ML estimates (not simulated directly).

ML-r²SCAN with HSE06's shift predicts that amorphous S22Sb24Se54 (remark: a learned potential made the glass; this method failed a lab check) has an estimated E_g (Tauc) of 1.31 eV.

ML-r2SCAN gives the (211) facet of cubic O7 Ta2 Zn2 [Fd-3m, #227] a γ_surf of 1.21 J/m².

ML-r²SCAN with HSE06's shift predicts that amorphous Hf73Al27 oxynitride with 42% N (remark: a learned potential made the glass; this method failed a lab check) has an estimated E_g (Tauc) of 3.56 eV.

ML-r2SCAN predicts that RhAs on BeTe(110) has a specific interfacial energy of 0.92 J/m².

ML-r2SCAN gives the (110) surface of Ca4HfTi3Te12 [I41/a] a γ_surf of 0.30 J/m².

ML-r2SCAN predicts that tetragonal Ba1 Ge12 La1 Pt7 [P4/nmm, #129] has a Drude plasma frequency of 3.68 eV.

ML-RPBE gives the (110) facet of cubic Ac2 Ga1 Hg1 [Fm-3m, #225] a ΔE_H (RPBE) of -0.37 eV.

ML-r2SCAN gives the (11-1) surface of Cu2MnSnO4 [P2/c] a γ_surf of 0.74 J/m².

ML-r2SCAN gives Tb3Ni4Ge6Au2 [I4/mmm] an intrinsic resistivity at 300 K of 29.5 μΩ-cm.

ML-r²SCAN with HSE06 band edges predicts that the Cr_{Cu} defect in tetragonal barium copper sulfur fluoride [P4/nmm, #129] (remark: further charges may be stable) has a (+1/0) level relative to the valence band maximum of 1.11 eV.

ML-r2SCAN predicts that the (001) facet of orthorhombic Mn1 O4 Ti1 [Cmmm, #65] has a γ_surf of 1.26 J/m².

ML-r²SCAN+rVV10 predicts that amorphous Si0.55Mg0.45O1.55 (remark: a learned potential made the glass) has a modulus of elasticity of 91 GPa.

ML-r²SCAN with HSE06 band edges gives the H_{i} defect in triclinic Mo2 N7 Sr5 [P-1, #2] (in the growth that favours it most) (remark: further charges may be stable) a ΔH_f (E_F = E_VBM + E_g/2) of 0.87 eV.

ML-r2SCAN gives PuFeY4 [Pmma] a shear modulus G of 26.5 GPa.

ML-r²SCAN+rVV10 with HSE06 band edges predicts that a film of orthorhombic arsenic pentoxide (100) on cubic gallium arsenide (111)B, fit 2 has a valence band step from GaAs to As2O5 of -3.43 eV.

ML-r²SCAN+U gives trigonal Ba1 Fe1 O2 [P-3c1, #165] a shear modulus G of 33.6 GPa.

ML-r²SCAN+U gives rhombohedral O5 W1 Y2 [R-3m, #166] an estimated energy band gap of 1.29 eV.

ML-r2SCAN gives MnSi3Al8Ga4 [R-3m] a formation energy from the elements of 0.03 eV atom⁻¹.

ML-r2SCAN predicts that cubic Ca2 Ga3 Ni4 Sc4 [Im-3m, #229] has a formation energy from the elements of -0.46 eV atom⁻¹.

ML-r2SCAN predicts that a neutral O vacancy in Rb4MgU3O12 [Im-3m] (O-rich) has an energy of formation of 4.26 eV.

ML-r2SCAN predicts that paired Os-on-Ho and Ho-on-Os antisites in orthorhombic B6 Ho2 Os1 [Pbam, #55] (charge: 0) has a ΔE for site exchange of a nearby atom pair of 6.19 eV.

ML-HSEsol predicts that CaNd7Y2Cr7S25 [Cc] has a total (electronic + ionic) dielectric constant of 18.4.

ML-r2SCAN predicts that triclinic Sn1 Ti1 Zn1 Zr4 [P1, #1] has a formation energy from the elements of -0.28 eV atom⁻¹.

ML-r2SCAN predicts that the (101) surface of Sr10Nb3AsO13 [P4/mmm] has a work function of 2.28 eV.

ML-r2SCAN gives tetragonal Ba1 Mg2 Zn2 [P4/nmm, #129] an α_V/3 at 300 K of 20.7 ×10⁻⁶ K⁻¹.

ML-r2SCAN predicts that the (103) surface of Pd6AuIn5 [Immm] has a work function of 4.53 eV.

ML-r²SCAN+rVV10 gives Sr4Cd2P2Se3 [P63/mmc] a shear modulus G of 32.8 GPa.

ML-HSE06 gives monoclinic antimony oxybromide [P21, #4] an estimated energy band gap of 3.51 eV.

ML-DD-RSH-CAM predicts that the Te_{Zn} defect in monoclinic Be1 Te2 Zn1 [Cm, #8] (remark: further charges may be stable) has a (+1/0) level relative to the valence band maximum of 0.60 eV.

ML-r²SCAN+rVV10 predicts that tetragonal Ni5 Re6 Sc3 Sn3 [I-4, #82] has a bulk modulus B_0 of 190 GPa.

ML-r2SCAN predicts that orthorhombic Be2 Dy1 Ga1 Ni3 [Fmm2, #42] has a bulk modulus B_0 of 134 GPa.

ML-r2SCAN predicts that the (011) surface of MgZnGa2Ag2Se6 [Fmmm] has an ionisation energy of 5.69 eV.